Crystal; Space group; System; Functional; Remark; Defect formation energy for a midgap Fermi level, minimized over the allowed atomic chemical potentials [eV]
Al3Ga5O12; Ia-3d; interstitial Be; an ML model of the study of a defect (r²SCAN, against HSE06's band edges); further charges may be stable; 0.75
SrCaO2; I41/amd; interstitial Ru; an ML model of the study of a defect (r²SCAN, against HSE06's band edges); further charges may be stable; 6.76